Estimated by a model fitted to DFT

trigonal CaMg₂As₂(0001) with an orthorhombic GeS(001) overlayer
functional: ML-predicted r²SCAN+rVV10
interfacial work of separation: 0.43 J/m^2

orthorhombic Ta₃N₅(001) with a cubic TbMg(110) overlayer
functional: ML-predicted r²SCAN+rVV10
remark: this method failed a lab check: work of separation
interfacial work of separation: 2.75 J/m^2

tetragonal ZrAl₃(001) with a cubic Ir(100) overlayer
functional: ML-predicted r²SCAN+rVV10
interfacial work of separation: 5.78 J/m^2

hexagonal GaS(0001) with a rhombohedral CrI₃(0001) overlayer
functional: ML-predicted r²SCAN+rVV10
interfacial work of separation: 0.2 J/m^2

trigonal TiS₂(0001) with a monoclinic HgCdO₂(111̄) overlayer
functional: ML-predicted r²SCAN+rVV10
interfacial work of separation: 0.48 J/m^2

Pb(111) deposited on Ta-terminated tungsten carbide-structured TaN(101̄2)
functional: ML-predicted r²SCAN+rVV10
remark: this method has passed no lab check, and failed one on pairs that react
interfacial work of separation: 2.49 J/m^2

P63/mmc Ta3AlC2(0001) on Pmmn RuB2(110)
functional: ML-predicted r²SCAN+rVV10
interfacial work of separation: 5.64 J/m^2

tetragonal Mo₅Si₃(110) with a cubic Li(111) overlayer
functional: ML-predicted r²SCAN+rVV10
interfacial work of separation: 2.5 J/m^2

hexagonal V₂AlC(0001) with a cubic Mo(110) overlayer
functional: ML-predicted r²SCAN+rVV10
interfacial work of separation: 6.07 J/m^2

trigonal Pr₂O₂S(011̄1) with a rhombohedral NaHoS₂(101̄4) overlayer
functional: ML-predicted r²SCAN+rVV10
interfacial work of separation: 1.11 J/m^2

cubic ZnS(111)B with an orthorhombic SnS(100) overlayer
functional: ML-predicted r²SCAN+rVV10
interfacial work of separation: 0.48 J/m^2

cubic YNiSb(110) with a cubic Ag(100) overlayer
functional: ML-predicted r²SCAN+rVV10
remark: this method failed a lab check: work of separation
interfacial work of separation: 1.8 J/m^2

Ni(001) on TaC(110) (rock salt structure)
functional: ML-predicted r²SCAN+rVV10
remark: this method has passed no lab check, and failed one on pairs that react
interfacial work of separation: 4.76 J/m^2

Rh(001) deposited on ZrC(001)
functional: ML-predicted r²SCAN+rVV10
remark: this method has passed no lab check, and failed one on pairs that react
interfacial work of separation: 3.72 J/m^2

Fddd TiSi2(010) on I222 Ag2BaSnSe4(010)
functional: ML-predicted r²SCAN+rVV10
remark: this method failed a lab check: work of separation
interfacial work of separation: 1.17 J/m^2

Sr(001) on B-ended NbB2(0001) (aluminium diboride structure)
functional: ML-predicted r²SCAN+rVV10
remark: this method has passed no lab check, and failed one on pairs that react
interfacial work of separation: 2.59 J/m^2